ML estimates for known or invented materials (not first-principles results)

Calculations on KAg3Te2(010) in C2/m, #12 (from the bulk band edges) with ML-HSE yield a VBM depth below vacuum of 4.71 eV.
With ML-HSE, we obtain for the (1-11) surface of CuGa14AlO24 in P1 (from the bulk band edges) a VBM depth below vacuum of 8.33 eV.
With ML-r²SCAN, we obtain for NaBa4SiS4(100) in I-4, #82 (from the bulk band edges) a VBM depth below vacuum of 3.22 eV.
With ML-r²SCAN, we obtain for langasite-type BTGS(10-10) (from the bulk band edges) a VBM depth below vacuum of 6.62 eV.
Calculations on the (201) surface of GaP2O2N3 in Pbam (from the bulk band edges) with ML-r²SCAN yield a VBM depth below vacuum of 7.06 eV.
With ML-HSE, we obtain for the (010) facet of KB3H8 (potassium octahydrotriborate) in Cmcm, #63 (from the bulk band edges) a VBM depth below vacuum of 7.87 eV.
With ML-r2SCAN+U, we obtain for MoSiF6(01-15) in R-3, #148 (from the bulk band edges) a VBM depth below vacuum of 7.23 eV.
Calculations on the (31-42) surface of Sr7Zr(GaO3)6 in R-3 (from the bulk band edges) with ML-HSE yield a VBM depth below vacuum of 6.57 eV.
With ML-HSE, we obtain for the (20-1) facet of ScO2 (scandium dioxide) in C2/m, #12 (from the bulk band edges) a VBM depth below vacuum of 7.16 eV.
With ML-r²SCAN, we obtain for CaNi2Pd2S5(010) in P-1, #2 (from the bulk band edges) a VBM depth below vacuum of 5.34 eV.
With ML-HSE, we obtain for the (11-20) surface of Zn2GeO4 in R-3 (from the bulk band edges) a VBM depth below vacuum of 9.01 eV.
Calculations on the (10-1) surface of Nb3S5I7 in P21/m (from the bulk band edges) with ML-HSE yield a VBM depth below vacuum of 5.85 eV.
With ML-HSE, we obtain for KNaBi2O4(101) in P4/nmm, #129 (from the bulk band edges) a VBM depth below vacuum of 4.56 eV.
With ML-HSE, we obtain for TlNi2S3(10-10) in P-3m1, #164 (from the bulk band edges) a VBM depth below vacuum of 5.62 eV.
Calculations on Na5Y4Si4O16F(100) in I-4, #82 (from the bulk band edges) with ML-HSE yield a VBM depth below vacuum of 7.38 eV.
With ML-HSE, we obtain for NiTiMoO6(001) in P-421m, #113 (from the bulk band edges) a VBM depth below vacuum of 7.48 eV.
Calculations on the (011) surface of BaHfSe3 in Pbca (from the bulk band edges) with ML-r²SCAN yield a VBM depth below vacuum of 4.98 eV.
Calculations on Ag3HgF6(11-1) in P21/c, #14 (from the bulk band edges) with ML-r²SCAN yield a VBM depth below vacuum of 6.69 eV.
Calculations on Ca6YRh(BO3)6(3-2-12) in R-3, #148 (from the bulk band edges) with ML-r²SCAN yield a VBM depth below vacuum of 5.64 eV.
Calculations on the (10-10) surface of K6ZnS4 in P63mc (from the bulk band edges) with ML-r2SCAN+rVV10 yield a VBM depth below vacuum of 2.82 eV.
Calculations on the (001) surface of Ba7In2Se6H8 in C2/m (from the bulk band edges) with ML-r²SCAN yield a VBM depth below vacuum of 4.66 eV.
Calculations on CoInF5(131) in C2/c, #15 (from the bulk band edges) with ML-HSE yield a VBM depth below vacuum of 8.00 eV.
Calculations on AgBiF4(101) in I41/amd, #141 (from the bulk band edges) with ML-HSE yield a VBM depth below vacuum of 7.27 eV.
Calculations on RbY3In2Se6(010) in P-1, #2 (from the bulk band edges) with ML-r²SCAN yield a VBM depth below vacuum of 4.02 eV.
Calculations on ordered Rb0.5Na0.5O2(010) in P-1, #2 (from the bulk band edges) with ML-HSE yield a VBM depth below vacuum of 5.04 eV.
With ML-HSE, we obtain for DyMoO4F(100) in C2/m, #12 (from the bulk band edges) (remark: 4f levels left out) a VBM depth below vacuum of 10.19 eV.
With ML-HSE, we obtain for the (101) facet of Sr2GeO4 (strontium orthogermanate) in Pnma, #62 (from the bulk band edges) a VBM depth below vacuum of 5.42 eV.
Calculations on KYHfS4(001) in Pmma, #51 (from the bulk band edges) with ML-r²SCAN yield a VBM depth below vacuum of 3.75 eV.
With ML-r²SCAN, we obtain for RaSr(O2)2(001) in C2/m, #12 (from the bulk band edges) a VBM depth below vacuum of 4.02 eV.
Calculations on LiPrO2(10-1) in P21/c, #14 (from the bulk band edges) with ML-r²SCAN (remark: 4f levels left out) yield a VBM depth below vacuum of 4.66 eV.
Calculations on MgMn3O4(111) in P-43m, #215 (from the bulk band edges) with ML-r2SCAN+U yield a VBM depth below vacuum of 4.20 eV.
With ML-HSE, we obtain for the (100) surface of Rb2SiS4 in C2/m (from the bulk band edges) a VBM depth below vacuum of 5.13 eV.